Estimates, from a fitted model

Table. ML-estimated band-gap energy [eV].
Cu0.85Ba0.15O: 1.1
Ge$_{0.75}$Si$_{0.25}$PtSe$_4$: 1.2
RbV2Cl3O13: 2.8
KBCu$_2$Br$_2$O$_3$: 2.9
SiAgS$_2$: 3.0
lithium indium bismuth selenide Li$_{0.78}$In$_{0.39}$Bi$_{0.61}$Se$_2$: 1.0
As$_3$In$_4$KMg$_4$P$_4$: 1.4
MgSi$_{0.75}$Ge$_{0.25}$As$_2$: 1.7
Ge$_{0.99}$Cr$_{0.01}$Te: 0.64
Li$_2$SnI$_{5.2}$Cl$_{0.8}$: 1.5
Tl$_6$Cd$_3$Ag$_4$Ge$_6$S$_{20}$: 2.2
CdTe$_4$SiAg$_2$: 1.4
orthorhombic Na$_3$YN$_3$O$_{12}$ [Pna2$_1$]: 4.0
magnesium cadmium selenide MgCdSe$_2$: 2.8
La$_2$Ni$_2$Te$_9$I: 0.38
KSbS1.9Se0.1O8: 4.1
Nb$_2$AgTeSe$_{10}$: 1.1
Yb4Ca3O9: 4.5
ScNb$_2$NO$_5$: 2.5
HfTa2N2O4: 2.3
K$_2$ZnBi(SH)S$_3$: 2.3
TiZnN2: 2.5
Tb4GaBiSe9: 1.4
cubic lead silver selenide Pb$_{0.84}$Ag$_{0.16}$Se [Fm-3m]: 0.36
NiTe$_{0.01}$Se$_{0.99}$: 0.11
F6 Pr1 Rb3: 8.8
SrSeS4: 2.3
sodium lithium bismuth oxide Na$_{0.3}$Li$_{0.7}$BiO$_3$: 2.4
Sr$_3$Sc$_2$Cu$_2$S$_{1.94}$Cr$_{0.06}$O$_5$: 3.0
NaYb(AsS$_3$)$_2$: 1.7
NaHoS3: 2.4
zinc copper lead oxide Zn$_{0.2}$Cu$_{1.8}$PbO$_2$: 1.9